Rough figures, taken from calculations and perturbed at random

Q: What does approximate HSE06 hybrid DFT give for the Ti_Hf-Y_Hf complex in zircon-type HfSiO4?
A: The (3-/2-) triple acceptor level below the conduction band is 0.46 eV.

Q: What does approximate HSE06 hybrid DFT give for the P_Si-H_i complex in 4H-SiC?
A: The binding energy of the complex (n-type limit, EF = Ec, energy cost of separating the pair) is 0.5 eV.